Surrogate-model predictions

ML-predicted r2SCAN+rVV10 gives P6/mmm NbB2(0001) grown on Cmc21 Bi2GeO5(100) (remark: this method failed a lab check: work of separation) a work of interfacial separation of 3.75 J/m^2. ML-predicted r2SCAN+rVV10 predicts that Fm-3m Cu(111) on Pm-3m YZn(100) has a work of interfacial separation of 2.97 J/m^2. ML-predicted r2SCAN+rVV10 predicts that I4/mmm Tb2O2Te(101) on Pnnm Bi2O2S(110) has a work of interfacial separation of 1.4 J/m^2. ML-predicted r2SCAN+rVV10 predicts that the Hf(0001)/CeO2(110) interface (remark: this method failed a lab check: a work of adhesion's change between two substrates) has a work of separation (WoS) of 3.29 J/m^2. ML-predicted r2SCAN+rVV10 predicts that Pm-3m Ba3SnO(100) grown on Cmcm YGe3(010) has a work of interfacial separation of 1.48 J/m^2. ML-predicted r2SCAN+rVV10 predicts that Fm-3m Co2MnGe(110) on P4132 Ta3Al2C(110) has a work of interfacial separation of 4.17 J/m^2. ML-predicted r2SCAN+rVV10 gives P6/mmm LaZn5(0001) grown on Pm-3m Cu3Au(110) a work of interfacial separation of 2.93 J/m^2. ML-predicted r2SCAN+rVV10 gives Fm-3m Rh(111) on R-3m KLaS2(10-14) (remark: this method failed a lab check: work of separation) a work of interfacial separation of 1.51 J/m^2. ML-predicted r2SCAN+rVV10 gives Fm-3m ThGe(100) on Cmc21 BaMgF4(010) (remark: this method failed a lab check: work of separation) a work of interfacial separation of 0.79 J/m^2. ML-predicted r2SCAN+rVV10 predicts that Pnma PtSi(101) on I41/amd HfSiO4(101) (remark: this method failed a lab check: work of separation) has a work of interfacial separation of 1.14 J/m^2. ML-predicted r2SCAN+rVV10 gives Fm-3m NiO(100) grown on P42/mnm GeO2(100) a work of interfacial separation of 1.05 J/m^2. ML-predicted r2SCAN+rVV10 predicts that Cmcm Pd3Te2(010) grown on Pnma Ni2Si(100) has a work of interfacial separation of 2.65 J/m^2. ML-predicted r2SCAN+rVV10 gives Pmn21 WTe2(001) grown on I4/mmm Th2N2Te(101) (remark: this method failed a lab check: work of separation) a work of interfacial separation of 0.56 J/m^2. ML-predicted r2SCAN+rVV10 predicts that P63/mmc PtSn(10-11) on Fm-3m TiN(100) has a work of interfacial separation of 2.04 J/m^2. ML-predicted r2SCAN+rVV10 gives F-43m NiMnSb(100) on Fd-3m LaNi2(100) a work of interfacial separation of 2.99 J/m^2. ML-predicted r2SCAN+rVV10 predicts that P63/mmc Tc(10-10) grown on Pnma NiSi(001) has a work of interfacial separation of 4.28 J/m^2.